Properties predicted by machine learning (not first-principles results):

Formula  Space group  Method  Estimated E_g [eV]
Al6F3O9Ra3Ru2Ti18  Pma2  ML-HSE06  0.0
Ge4MgTe2  R-3m  ML-HSE06  0.0
Al2KO6Sb  Cmcm  ML-HSE06  5.3
I6Li2Tc  P-31m  ML-HSE06  1.7
C4I5N3  C2/c  ML-HSE06  3.2
C7H6O4Se3S2Br  P-1  ML-HSE06  1.1
CsNi2O3  R-3m  ML-GW (G0W0@r2SCAN)  1.2
CsSnBi  Imm2  ML-HSE06  1.1
Al2Be4CsF16K  P-1  ML-HSE06  9.9
Cd2CuF8La  I4/mmm  ML-HSE06  1.5
AsIn2PZr  P2_1/m  ML-G0W0 with spin-orbit coupling  0.2
CaInSrTe4Y  P2/m  ML-HSE06  0.9